Learned estimates of DFT results for known or invented materials (not first-principles results):

At the ML-DFT-r2SCAN level, AuHf4C2N in No. 166 shows a plasma energy of 3.98 eV.